{"compound": "VZn7W4Au", "space_group": "P-1", "method": "ML-DFT-r2SCAN", "estimated band gap [eV]": 0.00}
{"compound": "MnAlInNi6Pd", "space_group": "I4mm", "method": "ML-DFT-r2SCAN", "estimated band gap [eV]": 0.00}